Estimates, from a fitted model

Columns: ML-estimated volume per atom [Å³/atom]; ML-estimated thermal conductivity λ [W/(cm K)]; ML-estimated energy of formation [eV per atom]; ML-estimated indentation hardness [HV]
PGe2 = 20.8, 0.120, -0.07, 430
ZrNb3 = 19.21, 0.194, -0.06, 240
K2NaTaF6 = 15.53, 0.0145, -3.12, 300
AgLi2S3 = 18.76, 0.0113, -0.81, 140
AlLaP2H5NO9 = 10.24, 0.0164, -2.22, 430
Y3LaS6 = 23.5, 0.0167, -2.40, 320
Mo0.97W0.03F6 = 14.51, 0.0162, -2.49, 160
K2PSO4F3 = 15.91, 0.0098, -2.39, 130
YCsSiS4 = 26.8, 0.0111, -1.70, 240
MnZn2TeO6 = 11.34, 0.0352, -1.69, 634
AgPrS2 = 22.4, 0.0102, -1.55, 160
In2Ni2S5 = 19.15, 0.0296, -0.60, 280
V2Ta4S13 = 19.63, 0.0455, -1.08, 340
Mo4SmK5S16 = 26.7, 0.0105, -1.04, 130
SmCPt = 17.05, 0.074, -0.75, 658
CdFe2Cu2S6 (P21/c) = 19.24, 0.0306, -0.50, 230